Estimated by a model fitted to DFT

When a complex of sulfur substituting for oxygen and a F_i interstitial in wurtzite ZnO is calculated with ML-predicted HSE06, the energy released by the reaction S_O(0) + F_i(+1) → S_O–F_i(+1) is 1.62 eV. When the Na interstitial next to Cl on the O sublattice in α-Al2O3 is calculated with estimated HSE06, the energy lowering upon pairing, Cl_O(+1) + Na_i(-1) → Cl_O–Na_i(0) is 1.34 eV. We ran surrogate HSE06 on substitutional Pt on the C site immediately neighbouring one Na atom in an interstitial position in 4H-SiC (space group P63mc) and found that its binding energy when E_F lies at the conduction band's bottom is 1.49 eV. When Br on N's site next to Sn on Ga's site in wurtzite GaN (space group P63mc) is calculated with ML-estimated HSE06, the binding energy (positive if they attract) (Fermi level at the conduction band's bottom) is 0.17 eV. We ran ML-HSE06 on Hf on Zr's site next to interstitial N in monoclinic ZrO2 (remark: shallow levels aren't counted) and found that its -1/-2 thermodynamic level below the CBM is 1.65 eV. When the nearest-neighbour configuration of a single F interstitial and a single Mn atom replacing Ge in germanium is calculated with ML-predicted HSE06, the Fermi-level-dependent binding energy at the valence band's top is 0.55 eV. We ran ML-estimated HSE06 on a nearest-neighbor pair of an extra, interstitial H atom and Ag on the Zr site in HfZrO4 (space group Pc) (an ordered alloy) and found that its energy gain upon Ag_Zr(-2) + H_i(+1) → Ag_Zr–H_i(-1) is 0.9 eV. When the nearest-neighbour configuration of the C_Ti substitutional defect and B substituting for Ti in rutile (TiO2) is calculated with ML-predicted HSE06, the fixed-charge binding energy (q = +3) is 1.05 eV. When interstitial P in charge state +1 in bulk 2H-WSe2 is calculated with ML-HSE06, the rate-limiting migration barrier is 1.15 eV. We ran ML-estimated HSE06 on an extra Ga atom between lattice sites and substitutional Li on the Ga site side by side in β-Ga2O3 and found that its binding energy (positive if they attract) (Fermi level at mid-gap) is 4.16 eV. We ran estimated HSE06 on the 1NN complex of the F_i defect with Sb substituting for Mg in MgO (space group Fm-3m) and found that its equilibrium binding energy at mid-gap is 0.97 eV. We ran ML-HSE06 on Zr on La's site next to interstitial vanadium (V, which isn't a vacancy) in hexagonal La2O3 (space group P-3m1) and found that its binding energy (positive if they attract) (Zr_La(+1) + vanadium_i(0) → Zr_La–vanadium_i(+1)) is 0.58 eV.